{"compound": "a-Ga-Sn-In-O (cation ratio Ga:Sn:In = 42:33:25)", "method": "ML-r2SCAN+rVV10", "remark": "a learned potential made the glass", "Young's modulus [GPa]": 121}
{"compound": "amorphous Fe61Nb26B13", "method": "ML-r2SCAN", "remark": "a learned potential made the glass; the modulus is about 15% above a fully relaxed glass's", "Young's modulus [GPa]": 149}
{"compound": "a-Te-Al-O-N (cation ratio Te:Al = 75:25, N/(N+O) = 0.35)", "method": "ML-r2SCAN+rVV10", "remark": "a learned potential made the glass", "Young's modulus [GPa]": 58}
{"compound": "amorphous Si56Ba19B14Y11 oxide", "method": "ML-r2SCAN+rVV10", "remark": "a learned potential made the glass", "Young's modulus [GPa]": 56}
{"compound": "a-Zr–Ti–B–O (40 at.% Zr, 19 at.% Ti, 32 at.% B and 9 at.% O, ρ = 2.638 g/cm³)", "method": "ML-r2SCAN+rVV10", "remark": "a learned potential made the glass", "Young's modulus [GPa]": 175}
{"compound": "amorphous Hf70Co30 oxynitride with 11% N", "method": "ML-r2SCAN+rVV10", "remark": "a learned potential made the glass", "Young's modulus [GPa]": 142}
{"compound": "amorphous lanthanum barium oxide (Ba/(La+Ba) = 0.11)", "method": "ML-r2SCAN+rVV10", "remark": "a learned potential made the glass", "Young's modulus [GPa]": 67}
{"compound": "a-In–Ag–Se (41 at.% In, 5 at.% Ag and 54 at.% Se)", "method": "ML-r2SCAN+rVV10", "remark": "a learned potential made the glass", "Young's modulus [GPa]": 38.2}
{"compound": "a-Sb–B–Se (18 at.% Sb, 33 at.% B and 49 at.% Se)", "method": "ML-r2SCAN+rVV10", "remark": "a learned potential made the glass", "Young's modulus [GPa]": 28.8}
{"compound": "a-Si₀.₈₇₁C₀.₁₂₉:H (30 at.% H, ρ = 2.303 g/cm³)", "method": "ML-r2SCAN+rVV10", "remark": "a learned potential made the glass", "Young's modulus [GPa]": 103}
{"compound": "a-Si-B-O-N (cation ratio Si:B = 66:34, N/(N+O) = 0.14)", "method": "ML-r2SCAN+rVV10", "remark": "a learned potential made the glass", "Young's modulus [GPa]": 63}
{"compound": "a-LaTaHfOx (La:Ta:Hf = 55:35:10)", "method": "ML-r2SCAN+rVV10", "remark": "a learned potential made the glass", "Young's modulus [GPa]": 89}